Machine-learning estimates, not calculations

We ran ML-r2SCAN+rVV10 on Pm-3m ThRh3(111) on Fm-3m NdS(100) and found that its work per unit area to separate the interface into two free surfaces is 2.18 J/m^2.

When MoO2(010) [P2_1/c]/YbIn(110) [Pm-3m] is calculated with ML-r2SCAN+rVV10, the work per unit area to separate the interface into two free surfaces is 2.01 J/m^2.

We ran ML-r2SCAN+rVV10 on Nb(110) [Im-3m]/Zr3Al3C5(0001) [P6_3/mmc] and found that its work per unit area to separate the interface into two free surfaces is 2.99 J/m^2.

When W5Si3(110) [I4/mcm]/Ni3B(010) [Pnma] is calculated with ML-r2SCAN+rVV10, the work per unit area to separate the interface into two free surfaces is 5.56 J/m^2.

We ran ML-r2SCAN+rVV10 on Ru(0001) [P6_3/mmc]/Ca(110) [Fm-3m] and found that its work per unit area to separate the interface into two free surfaces is 2.54 J/m^2.

We ran ML-r2SCAN+rVV10 on Pnma Pd3B(010) on P42/n Ag4SiO4(111) (remark: this method failed a lab check: work of separation) and found that its work per unit area to separate the interface into two free surfaces is 1.61 J/m^2.

We ran ML-r2SCAN+rVV10 on In(101) [I4/mmm]/Pd3P2S8(0001) [P-3m1] (remark: this method failed a lab check: work of separation) and found that its work per unit area to separate the interface into two free surfaces is 0.26 J/m^2.

When WC(10-10) [P-6m2]/CoGa3(001) [P4_2/mnm] is calculated with ML-r2SCAN+rVV10, the work per unit area to separate the interface into two free surfaces is 3.83 J/m^2.

When Ni3Si(110) [Pm-3m]/Pt2Si(101) [I4/mmm] is calculated with ML-r2SCAN+rVV10, the work per unit area to separate the interface into two free surfaces is 4.17 J/m^2.

We ran ML-r2SCAN+rVV10 on the N-ended ε-Fe2N-type Ta2N(11−21)–Cu3Au(111) interface (remark: this method has passed no lab check, and failed one on pairs that react) and found that its reversible work per unit area to separate the interface into two free surfaces is 2.05 J/m^2.

We ran ML-r2SCAN+rVV10 on Ni2Si(001) [Pnma]/Hf(10-11) [P6_3/mmc] and found that its work per unit area to separate the interface into two free surfaces is 5.22 J/m^2.

We ran ML-r2SCAN+rVV10 on PdCoO2(0001) [R-3m]/InBr(010) [Cmcm] (remark: this method failed a lab check: work of separation) and found that its work per unit area to separate the interface into two free surfaces is 1.98 J/m^2.

We ran ML-r2SCAN+rVV10 on P42/mnm MoO2(101) on I4/m Hf5Te4(110) and found that its work per unit area to separate the interface into two free surfaces is 1.69 J/m^2.

When P42/mnm IrO2(101) on Im-3m Na(110) is calculated with ML-r2SCAN+rVV10, the work per unit area to separate the interface into two free surfaces is 2.28 J/m^2.

When TiC(100) [Fm-3m]/LuPO4(110) [I4_1/amd] is calculated with ML-r2SCAN+rVV10 (remark: this method failed a lab check: work of separation), the work per unit area to separate the interface into two free surfaces is 0.68 J/m^2.

When SrF2(111) [Fm-3m]/Cs2O(0001) [R-3m] is calculated with ML-r2SCAN+rVV10, the work per unit area to separate the interface into two free surfaces is 0.27 J/m^2.